Surrogate-model predictions

Formula	Functional	Remark	Interfacial work of separation [J m-2]
ZrSi(010) covered by Ba2Nb5O9(001)	ML-predicted r2SCAN+rVV10	-	1.21
Fddd TiGe2(111) on Pm-3m TiIr3(100)	ML-predicted r2SCAN+rVV10	-	4.37
IrGe4(0001) covered by RuO2(101)	ML-predicted r2SCAN+rVV10	-	1.83
Mg(0001) on Sr-ended SrZrO3(101) (orthorhombic perovskite structure)	ML-predicted r2SCAN+rVV10	this method failed a lab check: a work of adhesion's change between two substrates	0.72
Pm-3m NdB6(111) on Fm-3m TiC(100)	ML-predicted r2SCAN+rVV10	-	1.88
Mo5Si3(110) covered by NbAu2(10-11)	ML-predicted r2SCAN+rVV10	-	3.58
NiAl(110) coating on NbSi2(0001)	ML-predicted r2SCAN+rVV10	this method has passed no lab check, and failed one on pairs that react	3.46
K2PdCl4(001) covered by NaH(100)	ML-predicted r2SCAN+rVV10	-	0.26
Cu(001) coating on CdF2(110)	ML-predicted r2SCAN+rVV10	this method failed a lab check: a work of adhesion's change between two substrates	1.09
P63/mmc Mg(0001) on P63/mmc Be(10-10)	ML-predicted r2SCAN+rVV10	-	1.93
VB2(10-11) covered by WSi2(101)	ML-predicted r2SCAN+rVV10	-	2.82
CaS(100) covered by Mg2NF(001)	ML-predicted r2SCAN+rVV10	-	1